Estimates, from a fitted model

For each compound: ML-estimated band gap [eV]; ML-estimated bulk modulus [gigapascals]; ML-estimated elastic modulus [GPa]; ML-estimated thermal conductivity [W m⁻¹ K⁻¹]; ML-estimated highest phonon frequency [cm-1]
VClO5 2.85 20.5 37 2.19 1188
KAl0.17Te1.83O6 1.88 98 110 2.97 847
CsTl9(Cd2O9)2 1.78 125 90 2.41 572
Nb2SbPO10 3.62 80 140 3.15 1117
Ba2SeS 3.50 43.5 62 3.77 172
R-3m LuAgS2 2.63 67 64 1.38 288
NaMn4As3 1.07 44.2 61 3.76 260
Al0.1Ga0.9N 3.55 200 280 32.0 731
GaAgCr4S8 1.53 94 90 2.33 419
Si2Mo(SrO2)6 2.65 91 110 1.69 990
Cs4HgSe0.6Te3.4AgO0.5 1.35 16.1 21 0.259 327
MgSi0.18Ti0.82O3 3.84 171 230 3.51 847
Rb6Zn11PbO16 2.59 81 80 2.57 625
HfS0.7Se1.3 1.40 37.3 61 5.2 301
Co(SnP)3 0.48 80 130 4.20 348
Cu0.96Pt0.04P3 1.21 83 130 5.6 496
RbGeRh3O7 1.91 107 120 4.69 761
ZnAsAlS4 2.60 29.6 46 1.44 479
Sr3Co1.49Ir0.51O6 0.83 120 130 2.27 662
Tl0.25Li0.75BaPO4 5.29 63 75 1.42 1118
Ga0.15In0.85As 0.50 61 75 7.9 241
Ag3Mg2In3S8 2.32 53 45 1.05 374
Li4MnMg2N4 1.58 92 170 5.7 745
R3m K3Co6IO10 2.12 67 74 2.41 704